Approximate values from a learned model for possibly hypothetical materials (not simulated directly).

| Formula | Symmetry | System | Theory | Remark | Result |
|---|---|---|---|---|---|
| NiPt | Pmm2 | Pt and Ni on each other's sites, charge: 0 | ML-DFT-r2SCAN | - | total energy change on exchanging the positions of two nearby atoms 0.26 eV |
| a-SiO2/a-HfO2 interface with Ba–Ta oxide interlayer (cation ratio 75:25) | - | - | ML-DFT-r2SCAN | a learned potential made the glass; this method failed a lab check; the HfO2 is largely crystalline | Vth change -1.123 V |
| GaSb3O6 | P-1 | neutral Ga vacancy, Ga-rich | ML-DFT-r2SCAN | - | formation energy 6.61 eV |
| Ba3TiBeSiB2(0001) surface | R-3m, no. 166 | - | ML-DFT-r2SCAN | - | vacuum work function 2.66 eV |
| CsPO2Cl2 | Pnma, no. 62 | - | ML-DFT-r2SCAN | - | bulk modulus K 10.6 GPa |
| La4Ni3Ir | Pmm2, no. 25 | - | ML-DFT-PBEsol | - | bulk modulus K 67 GPa |
| AuZn deposited on 6H-SiC(0001) | - | - | ML-r2SCAN with HSE06 band edges | this method failed a lab check | n-type barrier height 1.32 eV |
| ordered Mg0.5Cd0.5Ni2(111) surface | F-43m, no. 216 | - | ML-DFT-r2SCAN | - | vacuum work function 4.18 eV |